Machine-learning estimates, not calculations

* 4H-silicon carbide (space group P6_3mc, hexagonal), substitutional vanadium impurity at the C site adjacent to a substitutional Sb impurity at the C site: surrogate HSE06 pairing energy for Sb_C• + vanadium_C• ⇌ (Sb_C–vanadium_C)•• (positive = bound) -0.11 eV
* crystalline InGaZnO4, with Ga and Zn ordered in rows, first-neighbour pair formed by Be at an interstitial site and substitutional Zr on the Zn site: ML-HSE06 binding energy of the +4 complex -1.25 eV
* zinc-blende GaAs (space group F-43m), La_Ga substitutional defect adjacent to C substituting for As: estimated HSE06 binding energy of the complex formed via C_As(-1) + La_Ga(0) → C_As–La_Ga(-1) 0.39 eV
* h-BN, La_B-Sb_B pair: ML-estimated HSE06 binding energy (Fermi level at the valence band's top) -0.78 eV
* monoclinic ZrO2 (space group P21/c), nearest-neighbour configuration of the Ca-on-Zr substitution and an extra Cr atom between lattice sites: estimated HSE06 reaction energy gain for Ca_Zr(-2) + Cr_i(+1) → Ca_Zr–Cr_i(-1) 0.81 eV
* beta-Ga2O3, Cd_Ga-S_O complex: ML-estimated HSE06 pair binding energy (Cd_Ga(-1) + S_O(0) → Cd_Ga–S_O(-1)) 0.09 eV
* α-quartz SiO2, interstitial Cu next to interstitial O: ML-estimated HSE06 binding energy (Fermi level at mid-gap) 2.2 eV
* β-Si3N4, Sn at a Si site paired with a V_Si vacancy: ML-HSE06 pair binding energy at total charge -1 0.82 eV